Compound & Symmetry & Case & Method & Ionization potential [eV] \\
\hline
Mg2ScPaO6 & P21/c & (001) surface & ML-PBEsol & 5.73 \\
Li$_6$O$_7$V$_2$(11-1) surface & C2/c & - & ML-r²SCAN+U & 3.20 \\